Machine-learning estimates, not calculations

o-hafnium oxide (space group Pca2₁, No. 29), Sr(Hf)–W(Hf) center by ML-estimated HSE06 (remark: shallow levels aren't counted) => ε(6−/8−) − Ev 5.96 eV
α-Al2O3 (space group R-3c), Ge on Al's site next to interstitial Be by ML-HSE06 (remark: shallow levels aren't counted) => ε(+/−) − Ev 6.31 eV
α-quartz silica, P(Si)–Kᵢ center by ML-estimated HSE06 (remark: shallow levels aren't counted) => ε(0/2−) − Ev 7.41 eV
4H-silicon carbide, Bi(C)–P(Si) center by estimated HSE06 (remark: shallow levels aren't counted) => ε(2+/0) − Ev 1.89 eV
monoclinic ordered Hf₀.₅Zr₀.₅O₂ (space group Pc, No. 7), Ga(Zr)–Oᵢ center, ordered alloy by ML-estimated HSE06 (remark: shallow levels aren't counted) => ε(+/−) − Ev 1.29 eV
monoclinic zirconia (space group P2₁/c, No. 14), P(O)–Ta(Zr) center by ML-estimated HSE06 (remark: shallow levels aren't counted) => ε(4+/3+) − Ev 2.25 eV
diamond cubic silicon, Au(Si)–Cuᵢ center by estimated HSE06 (remark: shallow levels aren't counted) => ε(0/−) − Ev 0.74 eV
c-boron nitride, Na(B)–Sn(B) center by surrogate HSE06 (remark: shallow levels aren't counted) => ε(0/−) − Ev 1.74 eV
cubic scandium oxide, v(Sc)–Liᵢ center by ML-estimated HSE06 (remark: shallow levels aren't counted) => ε(+/2−) − Ev 1.43 eV
zinc blende gallium antimonide, In(Ga)–Mo(Ga) center by surrogate HSE06 (remark: shallow levels aren't counted) => ε(+/0) − Ev 0.35 eV
hexagonal gallium nitride, Nb(Ga)–Cᵢ center by surrogate HSE06 (remark: shallow levels aren't counted) => ε(4+/3+) − Ev 0.16 eV
sinoite (disilicon dinitride oxide), Sn(Si)–Fᵢ center by ML-estimated HSE06 (remark: shallow levels aren't counted) => ε(+/0) − Ev 0.52 eV
β-silicon nitride (space group P6₃/m, No. 176), Hf(Si)–K(Si) center by surrogate HSE06 (remark: shallow levels aren't counted) => ε(0/−) − Ev 1.18 eV
hexagonal La2O3 (space group P-3m1), B on La's site next to N on O's site by ML-estimated HSE06 (remark: shallow levels aren't counted) => ε(−/3−) − Ev 4.72 eV
C (space group Fd-3m), interstitial Cr next to interstitial H by surrogate HSE06 (remark: shallow levels aren't counted) => ε(2+/+) − Ev 0.32 eV
zinc blende gallium arsenide (space group F-43m, No. 216), Mn(Ga)–S(As) center by surrogate HSE06 (remark: shallow levels aren't counted) => ε(+/0) − Ev 0.03 eV
tetragonal hafnium silicate (space group I4₁/amd, No. 141), F(O)–Mg(Hf) center by estimated HSE06 (remark: shallow levels aren't counted) => ε(−/3−) − Ev 6.42 eV
β-Ga2O3 (space group C2/m), Br on O's site next to Cu on Ga's site by ML-predicted HSE06 (remark: shallow levels aren't counted) => ε(2+/+) − Ev 0.28 eV
InGaZnO4 (space group P2/m), Br on O's site next to La on Ga's site, an ordered alloy by ML-HSE06 (remark: shallow levels aren't counted) => ε(3+/+) − Ev 0.29 eV
cubic yttrium oxide, Si(Y)–Liᵢ center by ML-HSE06 (remark: shallow levels aren't counted) => ε(0/−) − Ev 4.98 eV
zinc blende gallium phosphide (space group F-43m, No. 216), Ge(Ga)–Clᵢ center by ML-HSE06 (remark: shallow levels aren't counted) => ε(2+/+) − Ev 0.68 eV
tetragonal rutile tin dioxide, Al(Sn)–Mg(Sn) center by ML-HSE06 (remark: shallow levels aren't counted) => ε(−/2−) − Ev 1.55 eV
wurtzite zinc oxide, Ca(Zn)–Cuᵢ center by ML-predicted HSE06 (remark: shallow levels aren't counted) => ε(2+/+) − Ev 0.9 eV
zinc blende ZnS (space group F-43m, No. 216), Sn(Zn)–Sn(Zn) center by ML-estimated HSE06 (remark: shallow levels aren't counted) => ε(2+/0) − Ev 1.94 eV